Output of a DFT surrogate for known or invented materials.

Formula; Symmetry; Functional; Plasmonic quality −ε1/ε2 at 633 nm
orthorhombic SrAg10Pd2; Fmmm; ML-r²SCAN; 1.40
triclinic AcAl2CrMo5W4; P-1; ML-r²SCAN; 0.00
monoclinic Mg3RhPt2; P2/m; ML-r²SCAN; 0.68
tetragonal Ti5Mg4Pt4; I4/m; ML-r²SCAN; 0.14
tetragonal Sr2NiInN; P4/mmm; ML-r2SCAN+rVV10; 0.56
orthorhombic Ag12SnBiPd2Pt9; Ima2; ML-r²SCAN; 0.42
tetragonal Y2Rh3FSi4; P-4m2; ML-r²SCAN; 0.23
orthorhombic Y2Ag4In3; Cmce; ML-r²SCAN; 0.58
Ba3Ca2Al4In3Ag4; Cmce; ML-r²SCAN; 0.21
monoclinic La3Hf6Zn9Pd14Au3; C2/m; ML-r²SCAN; 0.21
tetragonal Ba2PtZn3Si4; P-4m2; ML-r²SCAN; 0.03
tetragonal CrNi31; I4/mmm; ML-r²SCAN; 0.61
tetragonal Sc2BiCs; I-42d; ML-r2SCAN+rVV10; 0.03
tetragonal Au5PtSi2; I4/mcm; ML-r²SCAN; 0.29
monoclinic Li3Zn13GaPd3; Cc; ML-r²SCAN; 0.65
cubic RhIrCuSi; F-43m; ML-r²SCAN; 0.06
tetragonal NbPd9As2; P4/mmm; ML-r²SCAN; 0.06
tetragonal Pd5AgPo; P4/mmm; ML-r²SCAN; 0.44
tetragonal Ca4Co2Cu; I-42d; ML-r²SCAN; 0.36
AgPd2AlGa2; P-3m1; ML-r²SCAN; 0.41
BaPd3; Pmmn; ML-r²SCAN; 0.07
hexagonal Ti4NPbC2; P-6m2; ML-r²SCAN; 0.00
monoclinic Cu6Ni15SnRh8Au15; C2/m; ML-r²SCAN; 0.57
hexagonal MnZn3Ga3Cu2Ni3; P-6; ML-r²SCAN; 0.23